Surrogate-model predictions

surrogate r2SCAN+rVV10 gives pyrochlore Bi2Ru2O7(110) on an orthorhombic GeS(001) substrate (remark: this method failed a lab check: work of separation) a work of separation (WoS) of 1.42 J m-2. surrogate r2SCAN+rVV10 predicts that tetragonal AlInP2(100) [zincblende (110)] on a rhombohedral BiFeO3(11-20) substrate has a work of separation (WoS) of 2.37 J m-2. surrogate r2SCAN+rVV10 predicts that cubic TiC(100) on a rock-salt LiI(100) substrate (remark: this method failed a lab check: work of separation) has a work of separation (WoS) of 0.32 J m-2. surrogate r2SCAN+rVV10 predicts that hexagonal Hf2S(0001) on a rhombohedral B6P(0001) substrate (remark: this method failed a lab check: work of separation) has a work of separation (WoS) of 4.47 J m-2. surrogate r2SCAN+rVV10 predicts that trigonal La2O2S(01-11) on an orthorhombic Cs2Se3(010) substrate has a work of separation (WoS) of 0.35 J m-2. surrogate r2SCAN+rVV10 predicts that R32 Ni3Se2(01-12) on Pbcn W2C(101) has a work of separation (WoS) of 2.97 J m-2. surrogate r2SCAN+rVV10 gives Fd-3m SrPd2(111) on Pm-3m Sc3InN(111) a work of separation (WoS) of 2.27 J m-2. surrogate r2SCAN+rVV10 gives L12 Ni3Si(100) on a cubic LaSn3(100) substrate a work of separation (WoS) of 3.59 J m-2. surrogate r2SCAN+rVV10 predicts that hexagonal Zr(10-11) on a hexagonal Ru2B3(10-10) substrate has a work of separation (WoS) of 5.09 J m-2. surrogate r2SCAN+rVV10 predicts that monoclinic MoO2(010) on an ilmenite-type CaSnO3(0001) substrate (remark: this method failed a lab check: work of separation) has a work of separation (WoS) of 0.9 J m-2. surrogate r2SCAN+rVV10 gives orthorhombic PbZrO3(001) on a tetragonal AuI(001) substrate a work of separation (WoS) of 0.36 J m-2. surrogate r2SCAN+rVV10 gives P6/mmm YbSi2(11-21) on I41/amd YSi2(001) a work of separation (WoS) of 1.8 J m-2.